P-4m2 CdZnTe2(100) [zincblende (110)]/Fd-3m Si(100) by ML-r2SCAN+rVV10 with HSE06 band edges → band offset VBM(CdZnTe2) − VBM(Si) -0.40 eV
SrTiO3/Ag0.5Na0.5TaO3 heterojunction, pseudomorphic on Ba0.5Ca0.5ZrO3(001) by an ML model of a dielectric-dependent hybrid with spin–orbit coupling (remark: this method failed a lab check) → band offset CBM(Na0.5Ag0.5TaO3) − CBM(SrTiO3) 0.26 eV